Surrogate-model predictions

Task: estimate the ML-DFT-HSE06 result for substitutional La on the Ga site next to vanadium at an interstitial site in beta-Ga2O3 (remark: shallow levels aren't counted).
Answer: (+2/+1) charge transition level above the VBM 3.11 eV

Task: estimate the surrogate HSE06 result for S on Si's site next to interstitial H in 4H-SiC (P63mc).
Answer: binding energy of the complex formed via S_Si(+1) + H_i(-1) → S_Si–H_i(0) 1.14 eV

Q: What does ML-estimated HSE06 give for F replacing an O atom next to Nb on the Hf site in baddeleyite-type HfO2?
A: The association energy for F_O(+1) + Nb_Hf(0) → F_O–Nb_Hf(+1) is 0.04 eV.

Q: What does ML-predicted HSE06 give for a complex of a single Na atom replacing Al and Ga at a site normally held by Al at nearest-neighbour separation in wurtzite AlN (remark: shallow levels aren't counted)?
A: The ε(-1/-2) referenced to the valence band edge is 1.77 eV.

Task: estimate the ML-estimated HSE06 result for W migration by the interstitial mechanism in Al2O3 (C2/m) (θ-phase, charge +3).
Answer: long-range migration barrier 1.84 eV

Q: What does estimated HSE06 give for F on the O site beside Ag on the Sc site in cubic Sc2O3 (remark: shallow levels aren't counted)?
A: The ε(+1/0) above the valence band maximum is 1.11 eV.

Task: estimate the ML-HSE06 result for Ba occupying one Ga site next to substitutional As on the Ga site in hexagonal GaN (remark: shallow levels aren't counted).
Answer: thermodynamic charge transition level (+1/-1) from the valence band 2.85 eV

Task: estimate the ML-predicted HSE06 result for Ag on Zr's site next to C on O's site in Hf0.5Zr0.5O2 in hafnia's polar orthorhombic form, with Hf and Zr in alternate (001) planes.
Answer: binding energy for Ag_Zr(-3) + C_O(+4) → Ag_Zr–C_O(+1) 3.71 eV

Task: estimate the ML-predicted HSE06 result for S on the O site paired with an O atom at an interstitial site in monoclinic ZrO2.
Answer: association energy for S_O(+2) + O_i(0) → S_O–O_i(+2) 2.72 eV

Task: estimate the ML-predicted r2SCAN result for the -1 state of vacancy-mediated Ta_Ga (V_Ga partner) in zinc-blende GaAs.
Answer: long-range migration barrier 1.98 eV

Task: estimate the surrogate HSE06 result for a complex of Ba substituting for Si and a Pd atom occupying a Si site in silicon.
Answer: stabilization energy of the pair in Ba_Si(+1) + Pd_Si(0) → Ba_Si–Pd_Si(+1) 1.71 eV

Q: What does surrogate HSE06 give for the Sb_Si-Cu_i pair in α-quartz SiO2?
A: The binding energy of the neutral pair is 3.88 eV.